compound	space group	method	ρ_0λ product [×10⁻¹⁶ Ω m²]
La2RhAu	P2_1/m, #11	ML-r²SCAN	15.7